# Values estimated by a neural network for real and hypothetical materials (not simulated directly)

Q: What does ML-r2SCAN+rVV10 give for γ-Sr2GeSe4(010) on a hexagonal V2AlC(0001) substrate (remark: this method failed a lab check)?
A: The work of separation is 2.25 J/m².

Q: What does ML-r2SCAN+rVV10 give for Pm-3m KNiF3(100) on F-43m ZnSe(100) (remark: this method failed a lab check)?
A: The work of separation is 0.93 J/m².

Q: What does ML-r2SCAN+rVV10 give for CuAu-type NbIr(100) on a hexagonal Pr(0001) substrate (remark: this method failed a lab check)?
A: The work of separation is 3.81 J/m².

Task: estimate the ML-r2SCAN+rVV10 result for R-3 ZnTiO3(10-14) on C2/c BiVO4(11-1) (remark: this method failed a lab check).
Answer: work of separation 0.82 J/m²

Q: What does ML-r2SCAN+rVV10 give for Fm-3m TiC(100) on C2/m BiSe2(100) (remark: this method failed a lab check)?
A: The work of separation is 0.96 J/m².

Q: What does ML-r2SCAN+rVV10 give for cubic Ir(111) on a ζ-Fe2N-type W2C(101) substrate (remark: this method failed a lab check)?
A: The work of separation is 5.21 J/m².

Q: What does ML-r2SCAN+rVV10 give for B1 LiF(100) on a 2H delafossite AgAlO2(10-10) substrate (remark: this method failed a lab check)?
A: The work of separation is 0.41 J/m².

Task: estimate the ML-r2SCAN+rVV10 result for hexagonal CaP(10-10) on a rhombohedral NiS(11-20) substrate (remark: this method failed a lab check).
Answer: work of separation 1.86 J/m²

Task: estimate the ML-r2SCAN+rVV10 result for tetragonal Ba2ZnN2(001) on a cubic Mg2Sn(110) substrate (remark: this method failed a lab check).
Answer: work of separation 0.62 J/m²

Task: estimate the ML-r2SCAN+rVV10 result for Pm-3m LaCd(110) on I41/amd HfSiO4(100) (remark: this method failed a lab check).
Answer: work of separation 1.38 J/m²

Q: What does ML-r2SCAN+rVV10 give for orthorhombic ZrGe2(021) on a tetragonal FePt(001) substrate (remark: this method failed a lab check)?
A: The work of separation is 3.51 J/m².

Task: estimate the ML-r2SCAN+rVV10 result for cubic RuAl(100) on a tetragonal SnO2(110) substrate (remark: this method failed a lab check).
Answer: work of separation 2.49 J/m²